Approximate values from a learned model for materials that may not exist

According to ML-DFT (r2SCAN), orthorhombic YMg₅Rh₆ [Cmmm] has an elastic constant (C66) of 52.4 GPa.

According to ML-DFT (r2SCAN), monoclinic Ca₂Ge₃Ga₂ [C2/m] has an elastic constant (C66) of 33.4 GPa.

According to ML-r2SCAN+U, monoclinic Gd₅C₂O₁₂ [C2] has an elastic constant (C66) of 47.1 GPa.

According to ML-DFT (r2SCAN), tetragonal ErMnCoC₂ [I-4m2] has an elastic constant (C66) of 148.5 GPa.

At the ML-DFT (r2SCAN) level, orthorhombic Mg₈Ga₂Ni₃Pd₂ [Cmce] shows an elastic constant (C66) of 42.2 GPa.

According to ML-DFT (r2SCAN), monoclinic Ba₃Mn₈Ga₄Fe [C2/m] has an elastic constant (C66) of 29.7 GPa.

According to ML-DFT (r2SCAN), monoclinic Au₃SnP₇ [P2₁/m] has an elastic constant (C66) of 50.6 GPa.

At the ML-DFT (r2SCAN) level, orthorhombic Li₄La₂Zn₅Pd₄ [Immm] shows an elastic constant (C66) of 29.2 GPa.

According to ML-DFT (r2SCAN), monoclinic Nb₄Mo₃O₈ [C2/m] has an elastic constant (C66) of 93.4 GPa.

According to ML-DFT (r2SCAN), monoclinic Cs₃In₃(AsO₄)₄ [C2/c] has an elastic constant (C66) of 26.6 GPa.

At the ML-r2SCAN+rVV10 level, tetragonal CaIBr [P4/nmm] shows an elastic constant (C66) of 18.9 GPa.

According to ML-DFT (r2SCAN), monoclinic Sr₂Pt₄ZnAs₃ [C2/m] has an elastic constant (C66) of 14.0 GPa.